Estimates for ideal, clean interfaces

With surrogate r2SCAN+rVV10, we obtain for CsCl-type TbMg(100) deposited on monoclinic HfSe3(101) (remark: this method failed a lab check: work of separation) a work of separation of 3.45 J/m². Calculations on face-centered cubic Al(100) deposited on cubic LuMg(111) with surrogate r2SCAN+rVV10 yield a work of separation of 2.15 J/m². With surrogate r2SCAN+rVV10, we obtain for Pmmn Cu3Al(001) on I4/mcm TiSb2(101) a work of separation of 1.96 J/m². Calculations on L12 ScRh3(110) deposited on orthorhombic SrH2(100) with surrogate r2SCAN+rVV10 (remark: this method failed a lab check: work of separation) yield a work of separation of 2.15 J/m². Calculations on 413 MAX phase AlTi4N3(0001) deposited on β-Li3Sb(111) with surrogate r2SCAN+rVV10 (remark: this method failed a lab check: work of separation) yield a work of separation of 1.56 J/m². With surrogate r2SCAN+rVV10, we obtain for wolframite-type InNbO4(110) deposited on hexagonal LiO(11-20) a work of separation of 1.64 J/m². With surrogate r2SCAN+rVV10, we obtain for cubic VN(100) deposited on tetragonal Cu2ZnSiTe4(001) (remark: this method failed a lab check: work of separation) a work of separation of 1.02 J/m². With surrogate r2SCAN+rVV10, we obtain for face-centered cubic Au(110) deposited on tetragonal Zr3GeO8(101) (remark: this method failed a lab check: work of separation) a work of separation of 1.02 J/m². Calculations on MoSi2-type OsAl2(001) deposited on cubic Cs2PtCl6(100) with surrogate r2SCAN+rVV10 yield a work of separation of 0.29 J/m². With surrogate r2SCAN+rVV10, we obtain for cementite-type Cr3C(011) deposited on CaF2-type NiSi2(110) a work of separation of 4.1 J/m². Calculations on R-3m Pt2Te3(0001) on Pm-3n W(111) with surrogate r2SCAN+rVV10 yield a work of separation of 2.81 J/m². With surrogate r2SCAN+rVV10, we obtain for tetragonal ZrS(001) deposited on cubic HfB12(100) a work of separation of 2.22 J/m². Calculations on hexagonal YB2(10-11) deposited on tetragonal Nb4N5(001) with surrogate r2SCAN+rVV10 yield a work of separation of 2.48 J/m². With surrogate r2SCAN+rVV10, we obtain for cubic YSe(100) deposited on CaCu5-type YCo5(0001) a work of separation of 2.6 J/m². Calculations on Ir(001) bonded to TiAl-terminated antiperovskite-type Ti3AlC(111) with surrogate r2SCAN+rVV10 (remark: this method has passed no lab check, and failed one on pairs that react) yield a work of separation of 6.42 J/m². With surrogate r2SCAN+rVV10, we obtain for body-centered cubic W(110) deposited on β-DyH2(111) a work of separation of 2.85 J/m². Calculations on Fm-3m Co2FeAl(111) on Pm-3m YAg(110) with surrogate r2SCAN+rVV10 yield a work of separation of 3.53 J/m². Calculations on Pnma Pd3B(010) on P42/n Ag4SiO4(111) with surrogate r2SCAN+rVV10 (remark: this method failed a lab check: work of separation) yield a work of separation of 1.61 J/m². With surrogate r2SCAN+rVV10, we obtain for cubic V3Si(110) deposited on monoclinic MgV2O6(001) (remark: this method failed a lab check: work of separation) a work of separation of 3.09 J/m². Calculations on tetragonal Nb5Si3(110) deposited on Mn5Si3-type Ti5Si3(10-10) with surrogate r2SCAN+rVV10 yield a work of separation of 4.39 J/m². Calculations on TiO2(101) [P42/mnm] deposited on rhombohedral La4Ti3O12(01-12) with surrogate r2SCAN+rVV10 yield a work of separation of 1.49 J/m². With surrogate r2SCAN+rVV10, we obtain for cubic CrN(100) deposited on zircon-type TaBO4(110) a work of separation of 1.2 J/m². With surrogate r2SCAN+rVV10, we obtain for Pm-3m YbIn(111) on F-43m YPtSb(110) (remark: this method failed a lab check: work of separation) a work of separation of 1.92 J/m². With surrogate r2SCAN+rVV10, we obtain for Im-3m W(110) on F-43m CdS(100) (remark: this method failed a lab check: work of separation) a work of separation of 2.55 J/m².